Predictions of a model fitted to DFT for possibly hypothetical materials (not simulated directly).

We ran ML-r2SCAN+rVV10 on monoclinic MgSb<sub>2</sub>S<sub>4</sub> (space group C2/m) and found that its hole mass is 1.0 m_e. When Al5O7(OH) (space group P63mc) is calculated with ML-DFT-r2SCAN, the hole mass is 4 m_e. When monoclinic ordered HgTe<sub>0.5</sub>S<sub>0.5</sub> (space group C2/c) is calculated with ML-r2SCAN+rVV10, the hole mass is 0.6 m_e. We ran ML-r2SCAN+rVV10 on orthorhombic Lu<sub>2</sub>SnS<sub>5</sub> (space group Imm2) and found that its hole mass is 1.0 m_e. We ran ML-r2SCAN+rVV10 on rhombohedral ordered Na<sub>0.375</sub>Li<sub>0.625</sub>Br (space group R-3m) and found that its hole mass is 1.9 m_e. When triclinic Ba<sub>7</sub>V<sub>4</sub>Te<sub>12</sub>O<sub>41</sub> (space group P-1) is calculated with ML-DFT-r2SCAN, the hole mass is 14 m_e. When KCu2VSe4 (space group Ama2) is calculated with ML-DFT-r2SCAN, the hole mass is 1.2 m_e. We ran ML-DFT-r2SCAN on perite PbBiO<sub>2</sub>Cl and found that its hole mass is 1.8 m_e. We ran ML-DFT-r2SCAN on trigonal Li<sub>3</sub>B<sub>3</sub>RhN<sub>5</sub> (space group P3m1) and found that its hole mass is 1.0 m_e. When tetragonal ZnZrF<sub>6</sub> (space group P-4) is calculated with ML-r2SCAN+U, the hole mass is 4 m_e. When orthorhombic NaSbO<sub>3</sub> (space group Pnna) is calculated with ML-DFT-r2SCAN, the hole mass is 5 m_e. When monoclinic ordered K<sub>0.5</sub>Na<sub>1.5</sub>Hf<sub>0.5</sub>Zr<sub>0.5</sub>Se<sub>3</sub> (space group C2/m) is calculated with ML-DFT-r2SCAN, the hole mass is 0.7 m_e.